{"formula": "SrScMn6V5Si5", "sg": "Cmmm", "xc": "ML-r²SCAN", "imaginary dielectric function ε2 (interband only) at 1 eV": 28.0}